Estimates for ideal, clean interfaces

- I41md NbP(103) on C2/m Sc2Si2O7(110): estimated r²SCAN+rVV10 (remark: this method failed a lab check: work of separation) ideal work of separation 0.66 J m⁻²
- YF3 (010) [Pnma] with a Sn (100) [I41/amd] overlayer: estimated r²SCAN+rVV10 (remark: this method failed a lab check: work of separation) ideal work of separation 0.26 J m⁻²
- Zr2Ni (211) [I4/mcm] with a NbGa3 (101) [I4/mmm] overlayer: estimated r²SCAN+rVV10 ideal work of separation 3.6 J m⁻²
- F-43m GaP(110) on I4/mmm Ba2ZrS4(001): estimated r²SCAN+rVV10 ideal work of separation 0.48 J m⁻²
- MnPt (110) [P4/mmm] with a CoGe2 (111) [Cmce] overlayer: estimated r²SCAN+rVV10 ideal work of separation 2.96 J m⁻²
- AgMg (110)/VC (110) (rock salt structure) stack: estimated r²SCAN+rVV10 (remark: this method has passed no lab check, and failed one on pairs that react) ideal work of separation 2.87 J m⁻²
- Cc Cu2GeS3(010) on Fm-3m MnS(100): estimated r²SCAN+rVV10 ideal work of separation 0.75 J m⁻²
- YOF (0001) [R-3m] with a BP (111)A [F-43m] overlayer: estimated r²SCAN+rVV10 ideal work of separation 0.6 J m⁻²
- HgF2 (100) [Fm-3m] with a GaSe (0001) [P63/mmc] overlayer: estimated r²SCAN+rVV10 ideal work of separation 0.33 J m⁻²
- Rh (111)/CoSi2 (110) (fluorite structure) stack: estimated r²SCAN+rVV10 (remark: this method has passed no lab check, and failed one on pairs that react) ideal work of separation 4.64 J m⁻²
- HfZrO4 (102) [P21] [ferroelectric hafnia (210)] with a GeO2 (10-10) [P3121] overlayer: estimated r²SCAN+rVV10 ideal work of separation 2.89 J m⁻²
- Ru5Si3 (010) [Pbam] with a SrMg (100) [Pm-3m] overlayer: estimated r²SCAN+rVV10 ideal work of separation 3.02 J m⁻²